Approximate values from a learned model for known or invented materials (not calculations)

We ran ML-r2SCAN on Pt2Cu2VLi6 (C2/m) and found that its resistivity times mean free path is 26 ×10⁻¹⁶ Ω m².
When Ni2La2P3C4N5 (R3) is calculated with ML-r2SCAN, the Debye temperature is 371 K.
When interstitial H in Sr2V2O7 (C2/m) is calculated with ML-DD-RSH-CAM (remark: further charges may be stable), the transition level below conduction band (+1/0) is 2.2 eV.
We ran ML-r2SCAN on Sn5Te4 (I4/m) and found that its elastic constant (C13) is 22 GPa.